Within ML-r²SCAN with HSE06 band edges, NbC/Si(111) (remark: this method failed a lab check) is found to have a ΦBn of 0.39 eV. Within ML-r²SCAN, the a-HfSiO₄–crystalline IrRu interface (remark: a learned potential made the glass; this method failed a lab check) is found to have a metal gate effective work function of 5.11 eV.